The point defect O$_{\mathrm{Mg}}$ in Mg2 Nb2 O7 (space group P2$_1$/c) (under the most favorable growth conditions for the defect) was studied in ML-r2SCAN with HSE06 band edges (remark: further charges may be stable), where its formation energy with Fermi level in mid gap equals 3.1 eV.